Machine-learning estimates, not calculations

We ran ML-predicted r2SCAN+rVV10 on the Ca(001)/C(110) (diamond structure) interface (remark: this method failed its lab check) and found that its W_sep is 2.8 J m-2.

When rhombohedral Ti8C5(01-12) on top of cubic ZnGa2O4(110) is calculated with ML-predicted r2SCAN+rVV10 (remark: this method failed a lab check: work of separation), the W_sep is 2.55 J m-2.